Q: What does ML-r²SCAN+rVV10 give for Li(110) on top of LiGaO2(010) (remark: this method failed a lab check)?
A: The work of separation (WoS) is 1.77 J/m2.

Q: What does ML-r²SCAN and r²SCAN+rVV10 give for tetragonal BeSiAs2 (space group I-42d, No. 122)?
A: The ε∞ is 9.6.

Task: estimate the ML-r²SCAN+rVV10 with HSE06 band edges result for YAg(110) deposited on ZnO2H2(001) (remark: this method failed a lab check).
Answer: Schottky barrier height for electrons 0.61 eV

Task: estimate the ML-r²SCAN result for rhombohedral HfTlAu3F16 (space group R32, No. 155).
Answer: average electron effective mass 3.4 m₀

Q: What does ML-r²SCAN, quasi-harmonic to first order give for orthorhombic LiTa3 (space group Pnma, No. 62)?
A: The mean linear thermal expansion coefficient at room temperature from r2SCAN is 9.0 ×10⁻⁶ K⁻¹.

Task: estimate the ML-r²SCAN result for GaPdAl4 (space group I4/mcm).
Answer: ΔHf -0.30 eV/atom

Q: What does ML-r²SCAN+rVV10 give for Al(111) on top of Sr-terminated SrMoO3(001) (remark: this method failed a lab check)?
A: The work of separation (WoS) is 1.12 J/m2.

Task: estimate the ML-r²SCAN result for orthorhombic SrCu2As (space group Cmcm, No. 63).
Answer: plasma frequency ωp 3.74 eV

Task: estimate the ML-r²SCAN+rVV10 with HSE06 band edges result for the Li2O(111)/TiO2(110) [P4_2/mnm] heterojunction.
Answer: VBO (Li2O − TiO2) 1.62 eV

Q: What does ML-r²SCAN+rVV10 give for orthorhombic KAuSe (space group Pmma, No. 51)?
A: The compression modulus is 21.8 GPa.

Task: estimate the ML-r²SCAN result for orthorhombic Pm2Se3 (space group Pnma, No. 62).
Answer: shear modulus 34.8 GPa

Task: estimate the ML-HSE result for GdBiO3 (space group R-3).
Answer: ε∞ 4.63

Q: What does ML-r²SCAN+rVV10 give for a single Sn ↔ Ca site swap in orthorhombic Ca6Si2SnAs8 (space group Pmm2, No. 25) (charge: 0)?
A: The swap energy ΔE_swap for two nearby atoms is 1.58 eV.

Q: What does ML-r²SCAN give for CuSn2SbO8 (space group C2/c)?
A: The total (electronic + ionic) dielectric constant is 15.1.

Task: estimate the ML-LDA result for TaNb15Ni6B20 (space group Cmm2).
Answer: estimated electronic band gap 0.00 eV

Task: estimate the ML-r²SCAN+rVV10 result for a (0001)-oriented surface of hexagonal Ba2As (space group P6_3/mmc, No. 194).
Answer: WF 2.87 eV

Q: What does ML-r²SCAN+rVV10 give for amorphous Ta64Fe36 oxide (remark: a learned potential made the glass)?
A: The Young's modulus (Y) is 90 GPa.

Q: What does ML-r²SCAN give for crystalline Mo3YC4/a-Al2O3, with 2 O/nm² at the interface (remark: a learned potential made the glass)?
A: The work of separation W_sep without relaxation is 2.67 J/m2.

Task: estimate the ML-GGA-PBEsol result for tetragonal SrScIn2 (space group P4/mmm, No. 123).
Answer: shear modulus 23.9 GPa

Q: What does ML-r²SCAN+rVV10 give for monolayer PtTe2 on In(101)?
A: The ideal work of separation (unrelaxed) is 0.57 J/m2.

Task: estimate the ML-HSE06+D3 result for monoclinic TlIn7As8S32 (space group P2, No. 3).
Answer: ΔHf -0.29 eV/atom

Task: estimate the ML-r²SCAN result for a (101)-oriented surface of triclinic FeW2Mo (space group P1, No. 1).
Answer: surface energy 3.28 J/m2

Task: estimate the ML-r²SCAN result for orthorhombic BaIrIn2Sb (space group Imm2, No. 44).
Answer: plasma frequency ωp 3.66 eV

Task: estimate the ML-r²SCAN+rVV10 result for a (114)-oriented surface of tetragonal AgZnPS4 (space group I4cm, No. 108).
Answer: valence band maximum below the vacuum level 6.01 eV

Task: estimate the ML-r²SCAN with HSE06 band edges result for a vacant O site (Va_O) in triclinic NaCa2Ge3O8(OH) (space group P-1, No. 2) (in the growth that favours it most) (remark: further charges may be stable).
Answer: E_form (EF at midgap) 1.03 eV

Q: What does ML-HSE give for the (111) surface of TeO2(OH)2 (space group Cmce) (from the bulk band edges)?
A: The valence band maximum below the vacuum level is 8.71 eV.

Task: estimate the ML-r²SCAN result for the (01-11) surface of Cu2In3 (space group P-3m1).
Answer: surface energy 0.61 J/m2

Q: What does ML-r²SCAN+rVV10 give for P-3m1 SrMg2As2(0001) on Pm-3m ZrRh3(111) (remark: this method failed a lab check)?
A: The work of interfacial separation is 2.33 J/m2.

Q: What does ML-r²SCAN give for CuMgMo2N3 (space group P2/m)?
A: The shear modulus is 122 GPa.

Q: What does an ML model of a dielectric-dependent hybrid with spin–orbit coupling give for the KTaxNb1−xO3 (x = 0.25)–KxNa1−xNbO3 (x = 0.5) heterointerface grown on PbSnO3(001) (remark: this method failed a lab check)?
A: The CBO (K0.5Na0.5NbO3 − KTa0.25Nb0.75O3) is -0.04 eV.

Q: What does ML-r²SCAN+rVV10 give for amorphous Si0.7Nb0.23B0.07O0.832N0.832 (remark: a learned potential made the glass)?
A: The formation energy per atom is -1.89 eV/atom.

Task: estimate the ML-r²SCAN+rVV10 result for ScPt3(111) on a ScB2(0001) substrate (remark: this method failed a lab check).
Answer: work of interfacial separation 4.94 J/m2